## In0.1875Al0.125Ga0.6875As/GaAs0.8125P0.1875 on AlP0.875Sb0.125(110)
ML-HSE06 + spin-orbit coupling results
remark: this method failed a lab check
valence band discontinuity ΔEv (positive if higher in In0.1875Al0.125Ga0.6875As): 0.2 eV

## AlSb/In0.375Al0.625Sb on GaSb(001)
ML-HSE06 + spin-orbit coupling results
remark: this method failed a lab check
valence band discontinuity ΔEv (positive if higher in AlSb): -0.3 eV

## AlxGa1−xSb (x = 0.4375)/AlAs1−xSbx (x = 0.25) on GaSb(001)
ML-HSE06 + spin-orbit coupling results
remark: this method failed a lab check
valence band discontinuity ΔEv (positive if higher in Al0.4375Ga0.5625Sb): 0.5 eV

## MgS1−xSex (x = 0.5)/InxAl1−xAs (x = 0.375) on Ge(001)
ML-HSE06 + spin-orbit coupling results
remark: this method failed a lab check
valence band discontinuity ΔEv (positive if higher in MgS0.5Se0.5): -1.9 eV

## GaN/InxAl1−xN (x = 0.1875) on Al0.5625Ga0.4375N(0001)
ML-HSE06 + spin-orbit coupling results
remark: this method failed a lab check
valence band discontinuity ΔEv (positive if higher in GaN): 0.3 eV

## ZnxMg1−xS (x = 0.25)/ZnS1−xSex (x = 0.8125) on GaAs(001)
ML-HSE06 + spin-orbit coupling results
remark: this method failed a lab check
valence band discontinuity ΔEv (positive if higher in Zn0.25Mg0.75S): -1.3 eV

## Al0.125Ga0.875As0.5625P0.4375/In0.3125Al0.3125Ga0.375As on GaAs(001)
ML-HSE06 + spin-orbit coupling results
remark: this method failed a lab check
valence band discontinuity ΔEv (positive if higher in Al0.125Ga0.875As0.5625P0.4375): -0.2 eV

## GaAs1−xSbx (x = 0.9375)/GaSb on InP(001)
ML-HSE06 + spin-orbit coupling results
remark: this method failed a lab check
valence band discontinuity ΔEv (positive if higher in GaAs0.0625Sb0.9375): 0.0 eV

## Si0.875Ge0.125/Hg0.125Cd0.3125Mg0.5625S on GaP(001)
ML-HSE06 + spin-orbit coupling results
remark: this method failed a lab check
valence band discontinuity ΔEv (positive if higher in Si0.875Ge0.125): 1.5 eV

## GaSb/In0.8125Al0.0625Ga0.125As0.9375Sb0.0625 on In0.55Ga0.45As(001)
ML-HSE06 + spin-orbit coupling results
remark: this method failed a lab check
valence band discontinuity ΔEv (positive if higher in GaSb): 0.7 eV

## Hg0.1875Cd0.8125S/In0.1875Ga0.8125As0.1875Sb0.8125 on InP(001)
ML-HSE06 + spin-orbit coupling results
remark: this method failed a lab check
valence band discontinuity ΔEv (positive if higher in Hg0.1875Cd0.8125S): -1.9 eV

## ZnxCd1−xSe (x = 0.9375)/GaP on In0.5625Ga0.4375As(110)
ML-HSE06 + spin-orbit coupling results
remark: this method failed a lab check
valence band discontinuity ΔEv (positive if higher in Zn0.9375Cd0.0625Se): -0.6 eV

## InxGa1−xP (x = 0.875)/AlAs on InP(001)
ML-HSE06 + spin-orbit coupling results
remark: this method failed a lab check
valence band discontinuity ΔEv (positive if higher in In0.875Ga0.125P): 0.0 eV

## InxAl1−xAs (x = 0.4375)/AlAs on AlAs0.9375P0.0625(001)
ML-HSE06 + spin-orbit coupling results
remark: this method failed a lab check
valence band discontinuity ΔEv (positive if higher in In0.4375Al0.5625As): 0.4 eV

## In0.625Ga0.375As0.5P0.5/InAs0.875Sb0.125 on Al0.25Ga0.75Sb(110)
ML-HSE06 + spin-orbit coupling results
remark: this method failed a lab check
valence band discontinuity ΔEv (positive if higher in In0.625Ga0.375As0.5P0.5): -0.1 eV

## In0.5Ga0.5As0.9375P0.0625/In0.3125Ga0.6875As0.9375Sb0.0625 on InP(001)
ML-HSE06 + spin-orbit coupling results
remark: this method failed a lab check
valence band discontinuity ΔEv (positive if higher in In0.5Ga0.5As0.9375P0.0625): -0.1 eV